| Crystal | Theory | Valence band discontinuity ΔEv (positive if higher in the film) [eV] |
|---|---|---|
| Pm-3m SrTiO3(100) on P-3m1 AgScSe2(10-12) | ML-r2SCAN+rVV10 with HSE06 band edges | -2.82 |
| I-42m Cu2ZnGeS4(110) on I41/amd Mg2NF(001) | ML-r2SCAN+rVV10 with HSE06 band edges | 0.25 |
| Cmcm CaPtO3(010) covered by Fm-3m Mg2Sn(111) | ML-r2SCAN+rVV10 with HSE06 band edges | 2.10 |
| Cmcm SnSe(010) covered by F-43m CdTe(110) | ML-r2SCAN+rVV10 with HSE06 band edges | -0.82 |
| P21/c Ba3As14(011) covered by F-43m ScNiBi(110) | ML-r2SCAN+rVV10 with HSE06 band edges | 1.17 |
| F-43m BAs(110) on Immm LiC(112) | ML-r2SCAN+rVV10 with HSE06 band edges | 3.21 |
| P63/mmc MoSe2(0001) covered by Pnma SrSnO3(010), lattice match 2 | ML-r2SCAN+rVV10 with HSE06 band edges | -1.28 |
| P63/mmc Na3P(0001) covered by Pnnm RuP2(101) | ML-r2SCAN+rVV10 with HSE06 band edges | 0.41 |
| R-3m RbLuSe2(10-14) covered by P4/nmm LiOH(001) | ML-r2SCAN+rVV10 with HSE06 band edges | -2.99 |
| Pnma Sr2Ge(100) covered by Pna21 ZnSiN2(010) | ML-r2SCAN+rVV10 with HSE06 band edges | -2.38 |
| P2/c ScNbO4(010) covered by P63/mmc MoSe2(0001) | ML-r2SCAN+rVV10 with HSE06 band edges | 2.57 |
| P-421m BaTe3(001) covered by P42/mnm MgSb2O6(100) | ML-r2SCAN+rVV10 with HSE06 band edges | -2.71 |